Estimates for ideal, clean interfaces

ML-predicted r2SCAN+rVV10 gives tetragonal MnAl(001)/hcp Os(0001) a work of separation of 5.02 J/m². ML-predicted r2SCAN+rVV10 predicts that Co(0001) on LaGaO3(010) (orthorhombic perovskite structure) (remark: this method failed a lab check: a work of adhesion's change between two substrates) has a work of separation of 1.98 J/m². ML-predicted r2SCAN+rVV10 predicts that hexagonal Co(0001)/orthorhombic NiGe(001) has a work of separation of 2.97 J/m². ML-predicted r2SCAN+rVV10 predicts that orthorhombic RuB2(110)/tetragonal BaTiO3(110) (remark: this method failed a lab check: work of separation) has a work of separation of 1.98 J/m².